Predictions of a model fitted to DFT for possibly hypothetical materials (not simulated directly)

Calculations on ordered MgSe0.75Te0.25 in Pnnm (temperature: 300 K) with ML-r²SCAN+rVV10 yield a volumetric specific heat at constant volume of 1.48 MJ/(m³ K).

Calculations on Co2Bi2SbPtO12 in P1 with ML-r²SCAN+U yield a magnetic energy difference ΔE = E_other − EFM (lowest-energy other order) of -8 meV per magnetic atom.

Calculations on the interface between VPd2 and AlGaAs2(001) with ML-r²SCAN with HSE06 band edges (remark: this method failed a lab check) yield a p-type Schottky barrier of 0.75 eV.

Calculations on NdY7Ga3CoB3 in I4mm with ML-DFT (r2SCAN) yield an absorption cross section per particle volume (C_abs/V) for a small sphere immersed in water, 700 to 1350 nm of 5.16 μm²/μm³.